Surrogate-model predictions

SnO2 (P42/mnm), Sc atom at an interstitial site, q = +3, rutile
functional: estimated r2SCAN
long-range migration barrier: 0.48 eV

β-Ga2O3, interstitial Pd atom, q = +2
functional: surrogate HSE06
migration barrier: 0.93 eV

Y2O3 (Ia-3), Nb hopping via vacancies, bixbyite, on Y's site, paired with a vacancy of Y, charge -2
functional: ML-predicted r2SCAN
migration barrier: 3.17 eV

Al2O3 (C2/m), -2 state of Ta_Al + V_Al complex, θ-phase
functional: ML-r2SCAN
migration energy: 2.68 eV

Y3Al5O12, S on the O site paired with a O vacancy, q = 0, garnet
functional: surrogate r2SCAN
migration enthalpy: 3.65 eV

ZnO (P63mc), Ge substituting Zn and migrating via a Zn vacancy carrying total charge 0, wurtzite
functional: ML-r2SCAN
activation energy for migration: 1.72 eV

polar orthorhombic HfO2, Co interstitial [+2]
functional: ML-estimated r2SCAN
migration barrier: 2.71 eV

GeO2 (P3121), interstitial C diffusion, α-quartz, charge +2
functional: ML-predicted HSE06
kinetic barrier to long-range diffusion: 1.35 eV